Task: estimate the ML-r2SCAN result for In3Fe15N2 (Amm2).
Answer: interband contribution to ε2 at 1.5 eV 26.0

Q: What does ML-r2SCAN give for EuAgSF (P4/nmm)?
A: The interband contribution to ε2 at 1.5 eV is 1.16.

Q: What does ML-r2SCAN give for ScAlBi2TePd9 (I4/mmm)?
A: The interband contribution to ε2 at 1.5 eV is 35.1.

Q: What does ML-r2SCAN give for Au2NbAl (Fm-3m)?
A: The interband contribution to ε2 at 1.5 eV is 20.3.

Q: What does ML-r2SCAN give for MgRhZn (I4mm)?
A: The interband contribution to ε2 at 1.5 eV is 16.8.

Task: estimate the ML-r2SCAN result for TiFeNiRh (Pmmm).
Answer: interband contribution to ε2 at 1.5 eV 33.7

Task: estimate the ML-r2SCAN result for Zr12Si8SeS3 (P21/m).
Answer: interband contribution to ε2 at 1.5 eV 20.5

Task: estimate the ML-r2SCAN result for YMnB (P4/nmm).
Answer: interband contribution to ε2 at 1.5 eV 17.4

Task: estimate the ML-r2SCAN result for Sc3MgCu2 (P4/mmm).
Answer: interband contribution to ε2 at 1.5 eV 13.6

Q: What does ML-r2SCAN give for SrRhPdSn2 (I-4m2)?
A: The interband contribution to ε2 at 1.5 eV is 10.1.

Q: What does ML-r2SCAN give for Sr2Mg6Ga4Au (I-42m)?
A: The interband contribution to ε2 at 1.5 eV is 20.5.

Q: What does ML-r2SCAN give for Hf5Os6Ga2 (I4/mmm)?
A: The interband contribution to ε2 at 1.5 eV is 19.1.

Task: estimate the ML-r2SCAN result for Mg2Ga3Si (P-6m2).
Answer: interband contribution to ε2 at 1.5 eV 32.7

Q: What does ML-r2SCAN give for Hf6AlN2 (P-62m)?
A: The interband contribution to ε2 at 1.5 eV is 25.8.

Q: What does ML-r2SCAN give for Y3NiAl3Ga2 (P-62m)?
A: The interband contribution to ε2 at 1.5 eV is 27.4.

Task: estimate the ML-r2SCAN result for Ti3Sr2CoGa3 (P-62m).
Answer: interband contribution to ε2 at 1.5 eV 22.7